# Values estimated by a neural network for materials that may not exist

Li2AlFeB4O10 in #14 by ML-r2SCAN+U -> predicted Eg^dir 2.87 eV
MgTiTeO6 in #149 by ML-r²SCAN -> predicted Eg^dir 3.09 eV